Machine-learning estimates, not calculations

ML-r²SCAN+rVV10 run on V3Sn(100) on top of Pr2O2S(0001) (remark: this method failed a lab check: work of separation) finished: work of separation = 1.67 J/m²
ML-r²SCAN+rVV10 run on P4/mmm FePd(001) on Fm-3m KF(100) (remark: this method failed a lab check: work of separation) finished: work of separation = 0.96 J/m²
ML-r²SCAN+rVV10 run on Sr2SnS4(010) on top of Ba3W2O9(01-12) finished: work of separation = 0.85 J/m²
ML-r²SCAN+rVV10 run on Sn(100) on top of MoO3(100) (remark: this method failed a lab check: work of separation) finished: work of separation = 0.56 J/m²
ML-r²SCAN+rVV10 run on TiN(100) on top of Y2BiO2(103) finished: work of separation = 1.11 J/m²
ML-r²SCAN+rVV10 run on monoclinic Ga2O3(100) on top of PtO2(100) finished: work of separation = 1.98 J/m²
ML-r²SCAN+rVV10 run on Cu(110) on top of Ba3W2O9(01-12) (remark: this method failed a lab check: work of separation) finished: work of separation = 0.76 J/m²
ML-r²SCAN+rVV10 run on PtTe(0001) on top of Ta3B2(100) finished: work of separation = 2.05 J/m²
ML-r²SCAN+rVV10 run on CuInSe2(101) on top of Ac2O3(0001) finished: work of separation = 0.99 J/m²
ML-r²SCAN+rVV10 run on W2C(101) on top of α-W(110) finished: work of separation = 5.22 J/m²
ML-r²SCAN+rVV10 run on Ce(001) on a TiAl-terminated Ti3AlC(111) substrate (remark: this method has passed no lab check, and failed one on pairs that react) finished: work of separation = 2.79 J/m²
ML-r²SCAN+rVV10 run on Sr(001) on an OsO2(101) substrate (remark: this method has passed no lab check, and failed one on pairs that react) finished: work of separation = 2.24 J/m²
ML-r²SCAN+rVV10 run on BaSe(100) on top of RuGe(100) finished: work of separation = 1.5 J/m²
ML-r²SCAN+rVV10 run on ZrB2(10-11) on top of TlBiTe2(10-14) (remark: this method failed a lab check: work of separation) finished: work of separation = 1.51 J/m²
ML-r²SCAN+rVV10 run on HfN(100) on top of YCuS2(100) (remark: this method failed a lab check: work of separation) finished: work of separation = 1.07 J/m²
ML-r²SCAN+rVV10 run on Co2MnSn(100) on top of Hf(10-11) finished: work of separation = 4.79 J/m²